Estimated by a model fitted to DFT

compound, space group, system, functional, remark, result
monoclinic HfO2, P21/c, one P atom in place of a host O atom next to a single Ag atom replacing Hf, ML-estimated HSE06, shallow levels aren't counted, transition level above valence band (0/-2) 3.31 eV
4H-SiC, P63mc, S on C's site next to Sn on Si's site, surrogate HSE06, -, reaction energy gain for S_C(0) + Sn_Si(0) → S_C–Sn_Si(0) 0.12 eV
θ-Al2O3, C2/m, single Sn atom replacing Al immediately neighbouring the N_O substitutional defect, ML-predicted HSE06, -, binding energy (positive if they attract) (Fermi level at the valence band's top) -1.56 eV
GaAs, -, "Sr_Ga–V_Ga pair in charge state -4, zinc-blende", ML-estimated r2SCAN, -, migration energy 2.37 eV